formula & space group & case & method & remark & result \\
\hline
PtRaH3 (110) & I4/mmm & - & ML-r²SCAN & - & ionization potential (IP) 4.08 eV \\
Ir2ZrHf3 & P4/mmm & - & ML-r²SCAN & - & enthalpy of formation -0.70 eV/atom \\
Ga8AuPd2 & C2/m & - & ML-r²SCAN & - & unscreened plasma frequency 5.36 eV \\
Mg3Co4Si4Ni3 & Imm2 & neutral Ni vacancy (V_Ni), Ni-rich & ML-r²SCAN & - & defect formation energy 1.01 eV \\
amorphous Si–In–Sr–O (24.6 at.% Si, 6.1 at.% In, 5.4 at.% Sr and 63.8 at.% O) & - & - & ML-r2SCAN with HSE06's shift & a learned potential made the glass; this method failed a lab check & predicted E_g (Tauc) 4.91 eV \\
Ba3P4(010) (Fdd2) with a TiGa3(112) (I4/mmm) overlayer & - & - & ML-r2SCAN+rVV10 & this method failed a lab check & ideal work of separation (W_sep) 1.07 J/m² \\
HfSe2 monolayer/HfSiS & - & - & ML-r2SCAN+rVV10 & - & work of adhesion W_adh for rigid separation 0.27 J/m² \\
MnYS3 & Pmn2_1 & - & ML-HSE & - & predicted band gap 0.34 eV \\
BiYMnTe3 & P2_1/m & - & ML-r2SCAN+rVV10 & - & electron band mass 0.78 m_0 \\
Ba4Sr8Ge12Pt5Rh3 & Pc & - & ML-r²SCAN & - & G 27.2 GPa \\
amorphous InGeSbTe (atomic ratio In:Ge:Sb:Te = 19:18:28:35) & - & - & ML-r2SCAN+rVV10 & a learned potential made the glass & energy of formation -0.04 eV/atom \\
La2MnGeP2O12 & P1 & - & ML-r2SCAN, quasi-harmonic to first order & - & α_V/3 at 300 K (r2SCAN) 4.7 ppm/K \\
C8H10N6O2 & P21/c & - & ML-DD-RSH-CAM with spin-orbit coupling & - & predicted band gap 5.98 eV \\
PdSe2 monolayer/VN(100) & - & - & ML-r2SCAN+rVV10 & - & work of adhesion W_adh for rigid separation 0.94 J/m² \\
two-layer MgCl(OH) slab & - & - & ML-r2SCAN+rVV10 & this method failed a lab check & work of adhesion (W_ad) 0.381 J/m² \\
In7ScO12 (10-11) & R-3 & - & ML-r²SCAN & - & surface formation energy 1.42 J/m² \\
RuAl(110)/La2SiO5(−101) interface & - & - & ML-r2SCAN+rVV10 with HSE06 band edges & - & n-type Schottky barrier 2.70 eV \\
Au(001)/TiAl-terminated Ti3AlN(001) interface & - & - & ML-r2SCAN+rVV10 & this method failed a lab check & separation work 3.54 J/m² \\
Ba5BeO3(O2)3 & P2/m & (100) surface & ML-r2SCAN+U+rVV10 & - & surface formation energy 0.58 J/m² \\
ZrC on ZnS(001) & - & - & ML-r²SCAN & - & specific interface energy γ_i -0.17 J/m² \\
Ir(001)/SnO(001) interface & - & - & ML-r2SCAN+rVV10 with HSE06 band edges & - & n-type Schottky barrier 0.08 eV \\
Sc3CaO5 & Cmcm & - & ML-r²SCAN & - & bulk elastic modulus 168 GPa \\
CuGeAsS & Pmm2 & one germanium and one arsenic atom with their lattice sites swapped, charge: 0 & ML-r²SCAN & - & formation energy of a close antisite pair 0.69 eV \\
CH8CuN2O5P2 & C2/c & - & ML-r2SCAN+rVV10 & - & effective hole mass 12.6 m_0 \\
YH2 on GaAs(110) & - & - & ML-r2SCAN with HSE06 band edges & this method failed a lab check & n-type Schottky barrier 0.46 eV \\
ZnSc(HAsO4)(AsO4)·2H2O (001) & P2_1 & - & ML-r2SCAN+rVV10 & - & ionization potential (IP) 7.95 eV \\
amorphous Ga–Zr–Hf–O (18.2 at.% Ga, 9.8 at.% Zr, 8.4 at.% Hf and 63.6 at.% O) & - & - & ML-r2SCAN with HSE06's shift & a learned potential made the glass; this method failed a lab check & predicted E_g (Tauc) 4.92 eV \\
AlFeCu2Sr2O7 (310) & Ima2 & - & ML-r²SCAN & - & surface formation energy 1.23 J/m² \\
solid solution of nitrogen in copper at a temperature of 400 K & - & - & ML-r²SCAN & - & intergranular segregation free energy -0.68 eV \\
BiVO4(001) (Pbcn) with a LaRh2(110) (Fd-3m) overlayer & - & - & ML-r2SCAN+rVV10 & this method failed a lab check & ideal work of separation (W_sep) 2.05 J/m² \\
two-layer AlSiTe3 slab & - & - & ML-r2SCAN+rVV10 & this method failed a lab check & work of adhesion (W_ad) 0.246 J/m² \\
Al(111) (Fm-3m)/LaP(100) (Fm-3m) & - & - & ML-r2SCAN+rVV10 with HSE06 band edges & this method failed a lab check & n-type Schottky barrier -0.44 eV \\